Crystal, Symmetry, Method, Predicted ∂Eg/∂(ln V) [eV]
In3Cu4AuF16, No. 2, ML-r²SCAN, -0.03